{"compound": "RaRu6O12", "space_group": "No. 85", "method": "ML-r²SCAN", "vibrational zero-point energy [meV per atom]": 69.6}
{"compound": "CaMgAuIn", "space_group": "No. 38", "method": "ML-r²SCAN", "cohesive energy of the solid [eV/atom]": 3.04}
{"compound": "Cd2HgTe3S2I", "space_group": "No. 166", "system": "Cu_{i}, in the growth that favours it most", "method": "ML-r2SCAN+rVV10 with HSE06 band edges", "remark": "further charges may be stable", "ΔE_f(q = +1) with the Fermi energy at the VBM [eV]": 0.07}
{"compound": "NdPt2Co2", "space_group": "No. 129", "method": "ML-r²SCAN", "reflectance at 650 nm [%]": 59.0}
{"compound": "Ti4Sb3", "space_group": "No. 220", "method": "ML-r²SCAN", "Poisson ratio": 0.261}
{"compound": "Ba5ZnSnGe4O15", "space_group": "No. 152", "method": "ML-r²SCAN", "mass-specific isochoric heat capacity at 298 K [J/g·K]": 0.373}
{"compound": "YGaTe2", "space_group": "No. 10", "method": "ML-r2SCAN+rVV10 shifted to the HSE06 gap", "direct absorption onset at α = 10 μm⁻¹ [eV]": 2.00}
{"compound": "Cs6Sr2CaCd6Se12", "space_group": "No. 1", "method": "ML-r2SCAN+rVV10", "predicted min. direct gap (incl. SOC) [eV]": 2.06}
{"compound": "ScTa3Fe8", "space_group": "No. 160", "method": "ML-r²SCAN", "Poisson ratio": 0.254}
{"compound": "CaGe(VO4)2", "space_group": "P-3", "method": "ML-r2SCAN with spin–orbit coupling", "SOC-corrected r2SCAN band gap [eV]": 3.52}
{"compound": "K4Mn2CoF16", "space_group": "No. 8", "method": "ML-r2SCAN+U", "F_vib including zero-point energy at 50 K [meV per atom]": 51.8}
{"compound": "FeGeF7", "space_group": "No. 74", "method": "ML-r2SCAN+U", "elastic stiffness C44 [GPa]": 24.0}